Machine-learning estimates for possibly hypothetical materials.

## nickel iridium sulfide NiIrS4 (space group P21/c)
ML-DFT (r2SCAN) results
ρ × λ (worst axis): 250 ×10⁻¹⁶ Ω m²